All values below are estimates from a machine-learned model of what the named method would give, not calculations or measurements. Some random noise has been added.

For the W(110)-on-B-ended ScB2(11-21) (aluminium diboride structure) interface carrying F at a coverage of 2/3 ML (remark: this method has passed no lab check, and failed one on pairs that react), we find the surrogate r2SCAN+rVV10 film-substrate work of separation (including relaxation, with the impurity remaining on the surface where it is more stable) to be 1.0 J/m².
The surrogate r2SCAN value of the relaxed interfacial work of separation for rock salt-type TiC(110) covered first with 1.1e15 H atoms per square centimetre and then with Re(0001) (remark: not checked against measurements) is 3.3 J/m2.
Surrogate r2SCAN+rVV10 relaxed interfacial work of separation for the Pd(111)/Pt-ended PtCoO2(0001) (delafossite structure) boundary decorated with H at a dose of 6.3e14 cm^-2 (remark: this method has passed no lab check, and failed one on pairs that react): about 3.5 J/m2.
In the surrogate r2SCAN+rVV10 description of Zr(0001) on FeB-type TiSi(110) with Zr at 2.7 atoms per nm² where the two meet (remark: this method has passed no lab check, and failed one on pairs that react), the film-substrate work of separation (including relaxation, with the impurity remaining on the surface where it is more stable) is 3.3 J/m2.
We report the surrogate r2SCAN+rVV10 work of separation after relaxation for Ni(001) on rock salt-type TiN(001) with 3/4 ML of S trapped beneath the film (remark: this method has passed no lab check, and failed one on pairs that react) as 1.55 J/m².
Method: surrogate r2SCAN+rVV10; property: relaxed work of separation (cost per unit area of detaching the film, with the impurity on the more favourable face); structure: a film of Au(111) on BaSO4(100) (baryte structure) with C impurities at 6.1e14 cm⁻² at the interface (remark: this method failed a lab check: a work of adhesion's change between two substrates); value: 0.51 J/m2.
Applied to the Co(0001)/zircon-type ZrSiO4(100) stack with O at 2/3 monolayer coverage between the layers (remark: not checked against measurements), surrogate r2SCAN gives the interfacial work of separation (both surfaces relaxed, impurity retained by the one that binds it more strongly) as 0.02 J/m².
